# A fitted model's guesses for known or invented materials (not first-principles results)

amorphous Y45W34Ca21 oxynitride with 30% N by ML-r2SCAN+rVV10 (remark: a learned potential made the glass) → modulus of elasticity 87 GPa
Mg₃SnS₄N₈ [C2/m, no. 12], (131) surface plane by ML-r2SCAN+rVV10 → valence band maximum below the vacuum level 5.21 eV
SrHgCl4 [I41/a] by ML-DFT-r2SCAN → shear modulus μ 10.2 GPa
Y₃MgRh₃Zn₂ [Amm2, no. 38] by ML-DFT-r2SCAN → bare plasma frequency ωpl 3.45 eV
Sr₂MnNbO₆ [Pc, no. 7] by ML-r2SCAN+U → electron effective mass 0.77 m_e
interface between CrB and Ga₂AsSb(110) by ML-DFT-r2SCAN → interface energy per unit area 1.91 J m-2
Ta2O3(OH)4·5H2O [C2] by ML-r2SCAN+rVV10 → hole eff. mass 5.3 m_e
Y₆ThSe₈ [Fm3̄m, no. 225], (100) surface plane by ML-DFT-r2SCAN → γ_surf 0.53 J m-2
Sr₂In₆Sn₃O₁₇ [Fdd2, no. 43], (011) surface plane by ML-DFT-r2SCAN → γ_surf 1.19 J m-2
amorphous SiO2/HfO2 with an oxide layer of 50% B and 50% Ta by ML-DFT-r2SCAN (remark: a learned potential made the glass; this method failed a lab check; the HfO2 is largely crystalline) → threshold voltage shift ΔVth -0.218 V
Na₂TaRu₄P₄ [I4/mmm, no. 139], (112) surface plane by ML-DFT-r2SCAN → γ_surf 1.26 J m-2
NaMnCoIBr5 [Pc] by ML-r2SCAN+U+rVV10 → electron effective mass 10.0 m_e